Estimated by a model fitted to DFT

baddeleyite (ZrO2), O-on-Zr antisite defect adjacent to a Hf atom occupying a Zr lattice site / ML-predicted DFT-HSE06 / Eb ((Hf_{Zr}-O_{Zr})[2−] from Hf_{Zr}[0] + O_{Zr}[2−], positive means attraction): 0.17 eV
HfSiO4 (space group I41/amd), Ge on Hf's site next to Zr on Hf's site / estimated DFT-HSE06 / Eb ((Ge_{Hf}-Zr_{Hf})[0] from Ge_{Hf}[0] + Zr_{Hf}[0], positive means attraction): -0.02 eV
monoclinic HfO2, O interstitial adjacent to interstitial Ni / ML-predicted DFT-HSE06 / Eb ((Ni_{i}-O_{i})[0] from Ni_{i}[2+] + O_{i}[2−], positive means attraction): 1.61 eV
beta-Si3N4 (space group P6_3/m), interstitial Fe adjacent to a Sr atom occupying a Si lattice site / ML-estimated DFT-HSE06 / Eb (neutral defects, positive means attraction): 3.81 eV
wurtzite AlN (space group P63mc), Mo on Al's site next to interstitial vanadium (V, which isn't a vacancy) / ML-predicted DFT-HSE06 / Eb ((Mo_{Al}-vanadium_{i})[3+] from Mo_{Al}[+] + vanadium_{i}[2+], positive means attraction): -0.66 eV
zinc-blende GaP (space group F-43m), Hf on Ga's site next to Te on P's site / estimated DFT-HSE06 / Eb ((Hf_{Ga}-Te_{P})[2+] from Hf_{Ga}[+] + Te_{P}[+], positive means attraction): -0.44 eV
zincite (ZnO), interstitial Li adjacent to a B atom occupying a Zn lattice site / ML-estimated DFT-HSE06 / Eb (EF = Ev + Eg/2, positive means attraction): -0.22 eV
alpha-Al2O3, interstitial Fe adjacent to a Sb atom occupying an Al lattice site / ML-DFT-HSE06 / Eb ((Sb_{Al}-Fe_{i})[3+] from Sb_{Al}[2+] + Fe_{i}[+], positive means attraction): -0.87 eV
ordered Hf0.5Zr0.5O2 (space group Pc), C atom occupying a Hf lattice site adjacent to an As atom occupying a Zr lattice site, ordered alloy / ML-DFT-HSE06 / Eb ((As_{Zr}-C_{Hf})[3+] from As_{Zr}[+] + C_{Hf}[2+], positive means attraction): 0.82 eV
4H-SiC, interstitial Be adjacent to a Ga atom occupying a Si lattice site / surrogate DFT-HSE06 / Eb ((Ga_{Si}-Be_{i})[−] from Ga_{Si}[−] + Be_{i}[0], positive means attraction): 0.17 eV
rutile SnO2 (space group P4_2/mnm), interstitial H adjacent to a Ba atom occupying a Sn lattice site / ML-estimated DFT-HSE06 / Eb ((Ba_{Sn}-H_{i})[+] from Ba_{Sn}[0] + H_{i}[+], positive means attraction): 0.84 eV
beta-Ga2O3, interstitial Li adjacent to a La atom occupying a Ga lattice site / surrogate DFT-HSE06 / Eb ((La_{Ga}-Li_{i})[+] from La_{Ga}[0] + Li_{i}[+], positive means attraction): 0.14 eV
2H-MoS2, interstitial Na adjacent to interstitial C / ML-predicted DFT-HSE06 / Eb ((C_{i}-Na_{i})[+] from C_{i}[0] + Na_{i}[+], positive means attraction): 0.45 eV
diamond-cubic Ge, interstitial Cl adjacent to Te at a substitutional site / estimated DFT-HSE06 / Eb ((Te_{Ge}-Cl_{i})[2+] from Te_{Ge}[2+] + Cl_{i}[0], positive means attraction): 0.08 eV
zinc-blende GaAs, Si atom occupying an As lattice site adjacent to a Ba atom occupying a Ga lattice site / estimated DFT-HSE06 / Eb ((Ba_{Ga}-Si_{As})[−] from Ba_{Ga}[0] + Si_{As}[−], positive means attraction): 0.24 eV
cuprite Cu2O, Mg atom occupying a Cu lattice site adjacent to a Ca atom occupying a Cu lattice site / ML-predicted DFT-HSE06 / Eb ((Ca_{Cu}-Mg_{Cu})[2+] from Ca_{Cu}[+] + Mg_{Cu}[+], positive means attraction): -0.12 eV
hexagonal GeO2, Mg atom occupying a Ge lattice site adjacent to an As atom occupying an O lattice site / ML-DFT-HSE06 / Eb (neutral defects, positive means attraction): 3.66 eV
rutile (TiO2), Ge atom occupying a Ti lattice site adjacent to a Ga atom occupying a Ti lattice site / surrogate DFT-HSE06 / Eb ((Ga_{Ti}-Ge_{Ti})[+] from Ga_{Ti}[+] + Ge_{Ti}[0], positive means attraction): 0.07 eV
2H-WSe2, interstitial Ni adjacent to interstitial N / ML-predicted DFT-HSE06 / Eb (neutral defects, positive means attraction): 0.77 eV
quartz (SiO2) (space group P3_221), interstitial Be adjacent to a S atom occupying an O lattice site / estimated DFT-HSE06 / Eb ((S_{O}-Be_{i})[2+] from S_{O}[0] + Be_{i}[2+], positive means attraction): 0.11 eV
cubic Sc2O3 (space group Ia-3), Fe on Sc's site next to a vacancy of Sc / estimated DFT-HSE06 / Eb ((Fe_{Sc}-Vac_{Sc})[2−] from Fe_{Sc}[0] + Vac_{Sc}[2−], positive means attraction): 0.75 eV
wurtzite GaN, Sr atom occupying a Ga lattice site adjacent to a Ni atom occupying a Ga lattice site / estimated DFT-HSE06 / Eb ((Ni_{Ga}-Sr_{Ga})[2−] from Ni_{Ga}[−] + Sr_{Ga}[−], positive means attraction): -0.27 eV
c-Si, interstitial Mn adjacent to P at a substitutional site / ML-predicted DFT-HSE06 / Eb ((P_{Si}-Mn_{i})[+] from P_{Si}[+] + Mn_{i}[0], positive means attraction): 0.11 eV
InGaZnO4 (space group P2/m), Te atom occupying an O lattice site adjacent to a Na atom occupying an In lattice site, ordered alloy / ML-DFT-HSE06 / Eb (neutral defects, positive means attraction): 3.12 eV